crystal, space group, theory, result
Ge1 S1 Se1, P21/c, ML-r²SCAN shifted to the HSE06 gap, n at 589 nm 2.64
Mo-Fe-Rh compound MoFe4Rh5, P4/mmm, ML-r2SCAN, electrical resistivity times electron mean free path (ρ·λ) for transport along the best axis 9.3 ×10⁻¹⁶ Ω m²
Ag4 Mg5 Rh6 Ta3 Zn11, Imm2, ML-r2SCAN, lowest unscreened intraband plasma energy over electric-field directions 2.23 eV
potassium sodium sulfide KNa2S3, Cmcm, ML-r2SCAN, Debye temperature (Θ_D) 287 K